Machine-learning estimates, not calculations

Within ML-predicted r2SCAN+rVV10, a CrSb(10-10) [P6_3/mmc]/LuTaO4(010) [P2/c] stack (remark: this method failed a lab check: work of separation) is found to have a work of separation of 0.23 J/m².

Within ML-predicted r2SCAN+rVV10, a HfTe2(0001) [P-3m1]/YPt2(110) [Fd-3m] stack is found to have a work of separation of 1.07 J/m².

a CaSO4(010) [Cmcm]/K2PdCl4(001) [P4/mmm] stack was studied in ML-predicted r2SCAN+rVV10, where its work of separation equals 0.28 J/m².

a ScPt(110) [Pm-3m]/MgSiAs2(110) [I-42d] stack was studied in ML-predicted r2SCAN+rVV10 (remark: this method failed a lab check: work of separation), where its work of separation equals 1.65 J/m².